Approximate values from a learned model for materials that may not exist.

Q: What does ML-r2SCAN meta-GGA give for amorphous SiO2/HfO2 with an oxide layer of 50% Lu and 50% Ga (remark: a learned potential made the glass; this method failed a lab check; the HfO2 is largely crystalline)?
A: The gate threshold voltage shift is -0.08 V.